Output of a DFT surrogate (not first-principles results).

Ta₃SBa₄Cl₃ (P3m1, trigonal) was studied in ML-GW (G0W0@r²SCAN), where its estimated bandgap energy equals 0.43 eV.

Within ML-HSE06, Cr₂VTe₄ (C2/m, monoclinic) is found to have an estimated bandgap energy of 0.00 eV.

Within ML-HSE06, AgCuGa2Se4 (I-4) is found to have an estimated bandgap energy of 1.28 eV.

Within ML-HSE06, Ta₅VSn₉Se₆S₁₈ (P2₁/m, monoclinic) is found to have an estimated bandgap energy of 0.71 eV.

CdFeRhO4 (P4122) was studied in ML-DD-r²SCANH with spin-orbit coupling, where its estimated bandgap energy equals 2.56 eV.

Within ML-HSE06, SrV2O6 (C222) is found to have an estimated bandgap energy of 4.35 eV.

Cu₉Mg₃SiK₃S₁₃ (R3c, rhombohedral) was studied in ML-HSE06, where its estimated bandgap energy equals 0.99 eV.

C₁₀H₁₀Br₆F₂Se₂U (P-1, triclinic) was studied in ML-HSE06, where its estimated bandgap energy equals 2.89 eV.

Within ML-HSE06, Cs₂Pb₃Si₄Te₄O₂₄ (R-3, rhombohedral) is found to have an estimated bandgap energy of 4.23 eV.

Within ML-HSE06, OsPu₆O₁₂ (R-3, rhombohedral) is found to have an estimated bandgap energy of 0.30 eV.

Ba₅YTi₇O₁₉ (Cmmm, orthorhombic) was studied in ML-HSE06, where its estimated bandgap energy equals 0.00 eV.

NaErTi₂O₆ (Pmc2₁, orthorhombic) was studied in ML-HSE06 (remark: 4f levels left out), where its estimated bandgap energy equals 4.49 eV.

Ag2Sn6Bi3Te6 (F-43m) was studied in ML-HSE06, where its estimated bandgap energy equals 0.00 eV.

Within ML-HSE06, TaCrSi (P-62m, hexagonal) is found to have an estimated bandgap energy of 0.00 eV.

OsCr2O5 (P3m1) was studied in ML-HSE06, where its estimated bandgap energy equals 1.09 eV.

Within ML-HSE06, YPaS4 (C2/m) is found to have an estimated bandgap energy of 2.52 eV.

C₆H₁₈Cl₄P₂Si (P2₁/c, monoclinic) was studied in ML-HSE06, where its estimated bandgap energy equals 5.64 eV.

Within ML-DD-RSH-CAM with spin-orbit coupling, IAlGeO4 (Pnma) is found to have an estimated bandgap energy of 3.73 eV.

Within ML-HSE06, AgZnAsO₄ (I-4, tetragonal) is found to have an estimated bandgap energy of 2.93 eV.

Er₄BTe₃ (P4/mmm, tetragonal) was studied in ML-HSE06 (remark: 4f levels left out), where its estimated bandgap energy equals 0.00 eV.

MoVO(PO₄) (P1, triclinic) was studied in ML-HSE06, where its estimated bandgap energy equals 1.66 eV.

Within ML-PBE0, MgSrTiSnO₆ (F-43m, cubic) is found to have an estimated bandgap energy of 5.58 eV.

C₁₄H₁₄N₂S₃ (P-1, triclinic) was studied in ML-HSE06, where its estimated bandgap energy equals 2.94 eV.

Within ML-DD-r²SCANH with spin-orbit coupling, Ac₃BiS₃ (P2₁3, cubic) is found to have an estimated bandgap energy of 1.43 eV.